LaSn4SbPt2 (space group Cmcm, No. 63); ML-r²SCAN; F_vib including zero-point energy at 200 K: -16.7 meV per atom
SiTe2 (silicon ditelluride) (space group P21/c, No. 14); ML-r²SCAN+rVV10; F_vib including zero-point energy at 200 K: -2.7 meV per atom
Fe16Mn2CaAs2O32 (space group C2/m, No. 12); ML-r²SCAN+U; F_vib including zero-point energy at 200 K: 60.5 meV per atom
SrGeN2 (space group P2/m, No. 10); ML-r²SCAN; F_vib including zero-point energy at 200 K: 51.7 meV per atom
CuCo2(PS4)2 (space group P-1); ML-r²SCAN+U; F_vib including zero-point energy at 200 K: 30.4 meV per atom
GaMnAcAs2O10 (space group C2/m, No. 12); ML-r²SCAN+U; F_vib including zero-point energy at 200 K: 66.0 meV per atom
InSeO4F (space group Pca21, No. 29); ML-r²SCAN; F_vib including zero-point energy at 200 K: 55.3 meV per atom
Mo2NiUMg2O11 (space group P21, No. 4); ML-r²SCAN+U; F_vib including zero-point energy at 200 K: 59.9 meV per atom
Ir2ZnSi2 (space group I4/mmm, No. 139); ML-r²SCAN; F_vib including zero-point energy at 200 K: 20.4 meV per atom
Bi2Ge2O7 (space group Fd-3m); ML-r²SCAN; F_vib including zero-point energy at 200 K: 49.4 meV per atom
Ir2YB2 (space group P1, No. 1); ML-r²SCAN; F_vib including zero-point energy at 200 K: 38.1 meV per atom
V2ScLuO8 (space group I-4m2, No. 119); ML-r²SCAN; F_vib including zero-point energy at 200 K: 62.2 meV per atom
Ni5Al6O14 (space group P-1); ML-r²SCAN; F_vib including zero-point energy at 200 K: 74.2 meV per atom
Ti4SrBa3N8 (space group P21/c, No. 14); ML-r²SCAN; F_vib including zero-point energy at 200 K: 47.3 meV per atom
AgCu2Ta3Na6Se12 (space group P3, No. 143); ML-r²SCAN; F_vib including zero-point energy at 200 K: -8.2 meV per atom
CoNaAsO4 (space group Pnma, No. 62); ML-r²SCAN+U; F_vib including zero-point energy at 200 K: 55.3 meV per atom
Cs2PdBi2 (space group Cmcm); ML-r²SCAN+rVV10; F_vib including zero-point energy at 200 K: -45.1 meV per atom
Sr8Na5RbO11 (space group P222, No. 16); ML-r²SCAN; F_vib including zero-point energy at 200 K: 24.6 meV per atom
Cu22In6V3Cs6Se27 (space group P-1, No. 2); ML-r²SCAN+rVV10; F_vib including zero-point energy at 200 K: -9.2 meV per atom
SrC4O4 (strontium squarate) (space group I4/mcm, No. 140); ML-r²SCAN; F_vib including zero-point energy at 200 K: 106.1 meV per atom
Fe2S3 (space group R-3c); ML-r²SCAN+U; F_vib including zero-point energy at 200 K: 28.9 meV per atom
Y2GaCrO6 (space group R3); ML-r²SCAN+U; F_vib including zero-point energy at 200 K: 56.2 meV per atom
Ag4CrO4Te (space group P213, No. 198); ML-r²SCAN; F_vib including zero-point energy at 200 K: 16.2 meV per atom
FeAlBi2O6 (space group R3, No. 146); ML-r²SCAN+U; F_vib including zero-point energy at 200 K: 47.3 meV per atom
Ga3CrN4 (space group Cm, No. 8); ML-r²SCAN; F_vib including zero-point energy at 200 K: 68.5 meV per atom
AsGdO3 (space group Pnma, No. 62); ML-r²SCAN; F_vib including zero-point energy at 200 K: 44.2 meV per atom
Ni3Ru (space group Fm-3m); ML-r²SCAN; F_vib including zero-point energy at 200 K: 18.8 meV per atom
ZnCu2O3 (space group P-3m1, No. 164); ML-r²SCAN; F_vib including zero-point energy at 200 K: 42.8 meV per atom
IrCs2Br4I2 (space group I4/mmm, No. 139); ML-r²SCAN+rVV10; F_vib including zero-point energy at 200 K: -29.6 meV per atom
TiPdGe (space group F-43m); ML-r²SCAN; F_vib including zero-point energy at 200 K: 16.8 meV per atom
Ga4CoZnO8 (space group F-43m, No. 216); ML-r²SCAN+U; F_vib including zero-point energy at 200 K: 61.2 meV per atom
Te2Zn (space group I4/mmm, No. 139); ML-r²SCAN; F_vib including zero-point energy at 200 K: -21.9 meV per atom